Estimates for ideal, clean interfaces

formula, functional, remark, work of separation [J/m²]
CoGe2(201)/Nb4AlC3(0001), ML-r²SCAN+rVV10, -, 4.21
KNbO3(100)/BiFeO3(11-20), ML-r²SCAN+rVV10, -, 0.81
PtSb(10-10)/CrB4(100), ML-r²SCAN+rVV10, -, 2.91
I41md NbAs(001) on Pnma Co2Si(100), ML-r²SCAN+rVV10, -, 5.22
V3S(110)/Ti8Se3(20-1), ML-r²SCAN+rVV10, -, 3.8
Th(100)/ScSb(100), ML-r²SCAN+rVV10, -, 1.6
YB4(100)/Bi2Ru2O7(111), ML-r²SCAN+rVV10, -, 3.38
Pb(111) deposited on YTaO4(−111) (M′-fergusonite type), ML-r²SCAN+rVV10, this method failed a lab check: a work of adhesion's change between two substrates, 0.39
Nb3Pt(110)/ZrTe(10-10), ML-r²SCAN+rVV10, -, 2.14
TiAlN2(001) [rock salt (100)]/MoSe2(0001), ML-r²SCAN+rVV10, this method failed a lab check: work of separation, 1.19
Co2MnGe(110)/SrHg(110), ML-r²SCAN+rVV10, -, 2.27
Ti2C(110)/YRh2(110), ML-r²SCAN+rVV10, -, 4.23
F-43m AlP(110) on Fm-3m KBr(110), ML-r²SCAN+rVV10, -, 0.37
Nb2AlC(0001)/WB2(0001), ML-r²SCAN+rVV10, -, 6.52
ZrPtGe(100)/TmAu(110), ML-r²SCAN+rVV10, -, 2.98
P-3m1 Ge2As2Te5(0001) on P63/mmc Na3Sb(0001), ML-r²SCAN+rVV10, -, 0.46